Values estimated by a neural network

formula & functional & remark & work of separation per unit area [J m-2] \\
\hline
tetragonal NaMgAs(001) on tetragonal Ca$_4$Sb$_2$O(001) & ML-r²SCAN+rVV10 & this method failed a lab check & 0.7 \\
hexagonal Ti$_2$AlC(0001) on orthorhombic Si$_2$N$_2$O(110) & ML-r²SCAN+rVV10 & this method failed a lab check & 3.3 \\
rhombohedral MgTiO$_3$(0001) on trigonal ZrSe$_2$(0001) & ML-r²SCAN+rVV10 & this method failed a lab check & 0.4 \\
trigonal Si$_3$N$_4$(10-10) on orthorhombic BiNbO$_4$(010) & ML-r²SCAN+rVV10 & this method failed a lab check & 2.2 \\